crystal  functional  remark  effective work of adhesion min(W_sep, 2γ_metal) [J m-2]
AgMg(110) in contact with AlPO4(10−12)  ML-r²SCAN+rVV10  this method failed a lab check  0.62
Pt(111) in contact with MgGa2O4(001)  ML-r²SCAN+rVV10  this method failed a lab check  1.02
CuZn(110) in contact with YSi(111)  ML-r²SCAN+rVV10  this method failed a lab check  2.27
Al(111) in contact with Ni2Si(101)  ML-r²SCAN+rVV10  this method failed a lab check  2.02
Zn(0001) in contact with C-terminated W2C(110)  ML-r²SCAN+rVV10  this method failed a lab check  1.14
Pb(111) in contact with SnO2-terminated BaSnO3(001)  ML-r²SCAN+rVV10  this method failed a lab check  0.90
Ag(111) in contact with YF3(001)  ML-r²SCAN+rVV10  this method failed a lab check  0.54
Li(110) on BaF2(111) (fluorite structure)  ML-r²SCAN+rVV10  this method failed a lab check  0.496
Ir(001) on CoSi(001) (FeSi structure)  ML-r²SCAN+rVV10  this method failed a lab check  4.77
TiAl(101) in contact with SrMoO4(112)  ML-r²SCAN+rVV10  this method failed a lab check  1.33
Cu3Au(111) in contact with baddeleyite-structured ZrO2(111)  ML-r²SCAN+rVV10  this method failed a lab check  0.87
Pt(001) in contact with Ta2C(01−11)  ML-r²SCAN+rVV10  this method failed a lab check  5.1
Mo(110) in contact with Mg2SiO4(100)  ML-r²SCAN+rVV10  this method failed a lab check  1.16
Ni(111) in contact with Ti-terminated Ti2AlN(0001)  ML-r²SCAN+rVV10  this method failed a lab check  5.0
V(110) in contact with ZnO(10−10)  ML-r²SCAN+rVV10  this method failed a lab check  2.85
Cu3Au(111) in contact with TiAl-terminated Ti3AlC(111)  ML-r²SCAN+rVV10  this method failed a lab check  3.35
AgMg(110) on V-ended V3Si(001) (A15 structure)  ML-r²SCAN+rVV10  this method failed a lab check  2.16
CoAl(110) in contact with MoN(0001)  ML-r²SCAN+rVV10  this method failed a lab check  3.44
Rh(001) in contact with W-terminated W2B(001)  ML-r²SCAN+rVV10  this method failed a lab check  6.3
Bi(0001) in contact with La2O3(0001)  ML-r²SCAN+rVV10  this method failed a lab check  0.327
Sn(100) on YF3(111) (β-YF3 structure)  ML-r²SCAN+rVV10  this method failed a lab check  0.352
Zr(0001) on WSi2(110) (molybdenum disilicide structure)  ML-r²SCAN+rVV10  this method failed a lab check  3.96
Sn(100) in contact with MoO2(−101)  ML-r²SCAN+rVV10  this method failed a lab check  0.59
NiAl(110) on SnO2(101) (rutile structure)  ML-r²SCAN+rVV10  this method failed a lab check  2.28
NiAl(110) in contact with Ti-terminated PbTiO3(100)  ML-r²SCAN+rVV10  this method failed a lab check  1.24
Tl(0001) in contact with Sc-terminated ScB2(0001)  ML-r²SCAN+rVV10  this method failed a lab check  0.93
Mo(110) in contact with LaGaO3(120)  ML-r²SCAN+rVV10  this method failed a lab check  2.08
Ir(111) in contact with NaTaO3(010)  ML-r²SCAN+rVV10  this method failed a lab check  0.72
Ir(111) in contact with Mo2N(001)  ML-r²SCAN+rVV10  this method failed a lab check  4.34
Sb(0001) in contact with RuB2(210)  ML-r²SCAN+rVV10  this method failed a lab check  0.60
Ga(010) in contact with ZnO(10−10)  ML-r²SCAN+rVV10  this method failed a lab check  1.46
AgMg(110) in contact with NaCl(110)  ML-r²SCAN+rVV10  this method failed a lab check  0.466